Estimates, from a fitted model

Columns: ML-estimated average atomic volume [Å^3]; ML-estimated incompressibility [gigapascals]; ML-estimated modulus of rigidity [GPa]; ML-estimated formation energy [eV/atom]; ML-estimated polycrystalline Young's modulus [GPa]
C7H13FN2O5 8.60 16.2 8.6 -0.53 22
KBa4GaC4O4 19.79 50 20.6 -1.6 53
Ba2.85In2O6Sr0.15 17.24 98 38.8 -2.5 100
Mn2SnMo 15.47 108 61 -0.09 160
ScRh2Sn 16.13 170 68 -1.0 180
Sr3Te2 36.6 33.2 18.1 -1.5 46
Cr2Te3O12 11.75 128 82 -1.5 200
Cs2.88Rb0.12BiAs4PbO14 18.49 39.8 20.0 -1.7 51
Na0.85K0.15C2O3N4H9Ni 9.54 23.4 13.0 -0.64 33
FeH12Ru2Na6Br6O12 14.13 27.7 12.9 -1.3 33
SrCaP2O7 13.26 72 37.6 -3.1 90
Pb2Br2O 27.6 22.9 10.0 -1.1 26
NaTlC4N4 19.91 11.3 4.85 0.21 12
LiTbW2O8 12.27 117 43.0 -2.7 110
HfFe5.52Co0.48Al6 13.37 162 87 -0.38 220
Y2Sc6Ni14B5C8 11.43 178 73 -0.55 190
Ge17H13 17.70 23.8 19.0 0.12 47
PdSbS2F6 17.31 15.5 7.9 -1.6 20
MnCa2Al0.7Ga0.3O5 (Pnma, orthorhombic) 12.16 134 58 -2.9 150
Au0.02Ir0.98P2 15.09 216 134 -0.71 320
ErH5NCl5O3 16.09 15.3 7.4 -1.2 19
BaZn0.04Cd1.96As2 26.9 49.3 29.1 -0.72 71
CuB5H4BrClO 13.15 17.4 8.8 -0.54 23
Ag3ScBr6 (P-31c) 27.5 22.8 7.3 -1.1 20